According to ML-r2SCAN+rVV10, the (100) face of RaZn₄CoGe₂As₁₀ [Fm3̄m, cubic] has a work function of 4.42 eV. At the ML-r2SCAN+rVV10 level, the (100) face of ZnScGaS₄ [I4̄, tetragonal] shows an ionization potential of 6.74 eV. According to ML-r2SCAN with hybrid band edges, SiGe₃ with an a-Nb₀.₈Zr₀.₂O₂.₄ overlayer (remark: a learned potential made the glass; this method failed a lab check) has an electron barrier of 0.80 eV. According to ML-r2SCAN+rVV10, Ca₆O₃Se₂S [C2/m, monoclinic] has a mean electron effective mass of 0.53 electron masses.